Machine-learning estimates, not calculations

Cu2O in Pn-3m, no. 224, defect pair of O-site Br and Cu-site Y by estimated HSE -> E_bind for (Br_O–Y_Cu)^0 from Br_O^- + Y_Cu^+ (energy released on pairing) 0.85 eV
anatase TiO2 in I41/amd, no. 141, diffusion of interstitial Ba, charge state +2 by ML-estimated HSE -> migration barrier 1.05 eV
alpha-Al2O3, defect pair of an O vacancy and interstitial Ni by surrogate HSE (remark: shallow levels aren't counted) -> (4+/5+) level's depth below the conduction band minimum 8.06 eV
diamond-cubic C in Fd-3m, no. 227, diffusion of interstitial Ag, charge state +1 by surrogate r²SCAN -> migration barrier 2.5 eV
AlN, defect pair of Al-site Sn and Al-site W by ML-HSE -> E_bind for (Sn_Al–W_Al)^0 from Sn_Al^0 + W_Al^0 (energy released on pairing) 0.96 eV
cubic CeO2, defect pair of O-site Cl and Ce-site Y by ML-estimated HSE (remark: shallow levels aren't counted) -> (2+/3+) level relative to the valence band maximum 0.45 eV
3C-SiC, defect pair of a C-on-Si antisite and Si-site Ge by estimated HSE -> E_bind for (C_Si–Ge_Si)^0 from C_Si^0 + Ge_Si^0 (energy released on pairing) 0.02 eV
β-Ga2O3 in C2/m, W on Ga's site next to a vacancy of O by ML-HSE (remark: shallow levels aren't counted) -> (+/2+) level relative to the valence band maximum 2.45 eV